Surrogate-model predictions for known or invented materials (not simulated directly)

triclinic Cu<sub>5</sub>Sc<sub>24</sub>Ge<sub>16</sub>Te<sub>6</sub>As<sub>9</sub>Se<sub>20</sub> (space group P1) | ML-r²SCAN | predicted electronic band gap: 0.1 eV
rhombohedral Y<sub>3</sub>Sm<sub>2</sub>O<sub>5</sub>F<sub>5</sub> (space group R-3m), (0001)-oriented surface | ML-r2SCAN+rVV10 (remark: 4f levels left out) | E<sub>vac</sub> − E<sub>VBM</sub>: 6.4 eV
Sr2Hg (space group Pnma), (001) surface | ML-r2SCAN+rVV10 | surface energy per unit area: 0.5 J/m²
orthorhombic Ni<sub>3</sub>Zr<sub>2</sub>P<sub>3</sub> (space group Pnma) | ML-r²SCAN | ΔE<sub>f</sub>: -1.1 eV/atom